- Li16Mg8Si7O28(O2)2 in I-42m, (101) surface: ML-DFT (r2SCAN) surface energy 1.10 J/m2